Values estimated by a neural network for materials that may not exist:

formula; space group; method; E_f [eV atom⁻¹]
Hf3Zr; No. 44; ML-r2SCAN; 0.0
CuMnFeO3; No. 11; ML-r2SCAN+rVV10; -1.5